Estimates, from a fitted model

InSnTe3 (RT): ML-estimated coefficient of thermal conductivity = 0.32 W/(m K)
Inset: Pd₂SiTi; ML-estimated Debye temperature θ_D = 311 K.
V2NiO4's ML-estimated thermal conductivity is 6.0 W/(m K).
Ba₂ZnTeO₆ is characterized by an ML-estimated maximum zone-centre phonon frequency of 710 cm⁻¹.
Reminder to self: ML-estimated volume per atom of Ba₃Sm₂Cu₉P₇ = 19.3 Å³ per atom.
Reminder to self: ML-estimated band-gap energy of Se₀.₉Te₀.₁O₂ = 3.78 eV.
Summary
MgO2
ML-estimated compression modulus: 171 GPa
yeah MgTe0.95Se0.05 has an ML-estimated band gap of 3.39 eV